formula & space group & case & method & remark & result \\
\hline
Ag2CdTiS4 & Pmn21 & (001) surface & ML-r2SCAN+rVV10 & - & surface energy σ 0.41 J/m² \\
orthorhombic W$_3$DyNa$_3$S$_6$ & Pca2$_1$ & - & ML-HSE06 hybrid DFT & 4f levels left out & predicted band gap 1.73 eV \\
film of Y$_2$SiO$_5$(11-1) on TiO$_2$(101) [I4$_1$/amd] & - & - & ML-r2SCAN+rVV10 & this method failed a lab check & work of separation (WoS) 1.30 J/m² \\
Ca(111) on a RuSi(110) substrate & - & - & ML-r2SCAN+rVV10 & this method failed a lab check & interfacial cleavage energy 2.37 J/m² \\